Estimates from a network trained on simulations (not simulated directly):

When MgB<sub>2</sub>Mo<sub>4</sub>O<sub>16</sub> (C2/c) is calculated with ML-r²SCAN, the electron effective mass is 6.8 m0.
When C<sub>9</sub>H<sub>9</sub>BrCuN<sub>5</sub> (P-1) is calculated with ML-r²SCAN+rVV10, the electron effective mass is 6.1 m0.
When H<sub>12</sub>C<sub>7</sub>N<sub>7</sub>O<sub>3</sub> (Cc) is calculated with ML-r²SCAN+rVV10, the electron effective mass is 11.3 m0.
We ran ML-r²SCAN on V5Cr5Te8As5Se12 (P1) and found that its electron effective mass is 3.0 m0.
When CsKMgF<sub>4</sub> (I4mm) is calculated with ML-r²SCAN, the electron effective mass is 0.52 m0.
When GaAsO<sub>3</sub> (Cmcm) is calculated with ML-r²SCAN+U, the electron effective mass is 0.50 m0.
We ran ML-r²SCAN on CaAg<sub>2</sub>GeSeS<sub>3</sub> (P-6) and found that its electron effective mass is 0.255 m0.
When RbHgAlF<sub>6</sub> (P312) is calculated with ML-r²SCAN, the electron effective mass is 0.88 m0.